Machine-learning estimates, not calculations

compound & space group & system & theory & remark & result \\
\hline
4H-SiC & - & Zn_Si-V_Si pair in charge state +2 & estimated HSE06 & - & kinetic barrier to long-range diffusion 4.38 eV \\
bulk 2H-WS2 & - & Si on W's site next to interstitial O & ML-estimated HSE06 & shallow levels aren't counted & -1/-2 transition level relative to the CBM (downward) 0.68 eV \\
diamond cubic Si & - & substitutional Pd on the Si sublattice paired with interstitial N & ML-predicted HSE06 & - & binding energy (positive if they attract) (Pd_Si(0) + N_i(0) → Pd_Si–N_i(0)) 1.4 eV \\
ZrSiO4 & I41/amd & Br interstitial in charge state +1, zircon-type & ML-predicted HSE06 & - & diffusion barrier 0.32 eV \\
theta-Al2O3 & - & first-neighbour pair formed by Mn at an interstitial site and the Fe interstitial & estimated HSE06 & shallow levels aren't counted & location of ε(+1/0) above the valence band edge 4.58 eV \\
diamond-cubic Ge & Fd-3m & 1NN complex of the Te-on-Ge substitution with As occupying one Ge site & ML-predicted HSE06 & - & complex binding energy for total charge +3 -0.86 eV \\
polar orthorhombic HfO2 & Pca21 & Fe at an interstitial site as a nearest neighbour of one H atom in an interstitial position & ML-predicted HSE06 & - & binding energy of the +1 complex 0.24 eV \\
bixbyite In2O3 & - & complex of substitutional Ge on the In site and a single Ta atom replacing In at nearest-neighbour separation & estimated HSE06 & - & charge-neutral pair binding energy -0.49 eV \\
zinc-blende ZnS & - & Re_Zn substitutional defect with an interstitial Li atom as its nearest neighbour & ML-predicted HSE06 & - & equilibrium binding energy at mid-gap -0.33 eV \\
Hf0.5Zr0.5O2 in hafnia's polar orthorhombic form, with Hf and Zr in alternate (001) planes & - & 1NN complex of a single Cu interstitial with the Fe_Hf substitutional defect & estimated HSE06 & - & binding energy (positive if they attract) (Fe_Hf(0) + Cu_i(+2) → Fe_Hf–Cu_i(+2)) 0.71 eV \\
alpha-CaF2 & - & F on Ca's site next to Si on Ca's site & ML-predicted HSE06 & shallow levels aren't counted & -5/-6 level relative to the VBM 9.3 eV \\
quartz-type GeO2 & - & N_O-Nb_Ge complex & estimated HSE06 & shallow levels aren't counted & transition level above valence band (+2/+1) 0.78 eV \\
Ga2O3 & C2/m & migration of interstitial Au, β-phase, charge -1 & surrogate HSE06 & - & migration enthalpy 0.84 eV \\
h-BN & P63/mmc & complex of a Cd atom occupying a B site and a Mg atom occupying a B site & surrogate HSE06 & - & pair binding energy at total charge -1 0.96 eV \\
zinc-blende SiGe & F-43m & S_Si-Cr_i pair, an ordered alloy & ML-HSE06 & shallow levels aren't counted & +2/+1 transition level relative to the CBM (downward) 0.81 eV \\
cubic Sc2O3 & Ia-3 & one Ta atom in place of a host Sc atom with an extra N atom between lattice sites as its nearest neighbour & ML-estimated HSE06 & - & fixed-charge binding energy (q = -3) 0.9 eV \\
Si2N2O & Cmc21 & B-on-Si substitution with substitutional Mg on the Si site as its nearest neighbour & estimated HSE06 & - & complex binding energy, B_Si(-1) + Mg_Si(-2) → B_Si–Mg_Si(-3) -1.31 eV \\
bulk 2H-WSe2 & - & Ru atom at an interstitial site in the +2 charge state & estimated r2SCAN & - & migration barrier 1.53 eV \\
wurtzite BeO & - & empty Be lattice site and a single Y atom replacing Be side by side & ML-HSE06 & - & E_B (neutral) 8.53 eV \\
beta-Si3N4 & P63/m & substitutional Ti on the Si sublattice next to interstitial C & ML-estimated HSE06 & - & binding energy (positive if they attract) (Ti_Si(0) + C_i(+2) → Ti_Si–C_i(+2)) 0.55 eV \\
α-quartz SiO2 & - & Ca on Si's site next to Zn on Si's site & surrogate HSE06 & shallow levels aren't counted & thermodynamic -1/-2 level above the valence band 3.45 eV \\
zinc-blende GaP & - & complex of substitutional F on the P sublattice and a F atom at an interstitial site & ML-HSE06 & shallow levels aren't counted & position of the +1/-1 level above the VBM 1.69 eV \\
InGaZnO4 & P2/m & one Zr atom in place of a host Ga atom directly beside the Fe_i defect, an ordered alloy & surrogate HSE06 & - & binding energy (positive if they attract) (Zr_Ga(+1) + Fe_i(+3) → Zr_Ga–Fe_i(+4)) -1.01 eV \\
rhombohedral LaAlO3 & - & 1NN complex of Re at a site normally held by Al with a vacancy on the O sublattice & ML-HSE06 & shallow levels aren't counted & transition level above valence band (+5/+4) 1.83 eV \\